Machine-learning estimates, not calculations

{"formula": "TiSi₂(001) [Fddd]/Ta₄N₅(100)", "xc": "surrogate r2SCAN+rVV10", "work of separation [J/m²]": 2.73}
{"formula": "CaMoO₄(001) with a Tl(0001) overlayer", "xc": "surrogate r2SCAN+rVV10", "remark": "this method failed a lab check: a work of adhesion's change between two substrates", "work of separation [J/m²]": 0.4}